CaCoC2O6 [C2/c] | ML-HSE06, on the structure from r2SCAN+U | high-frequency dielectric constant: 2.91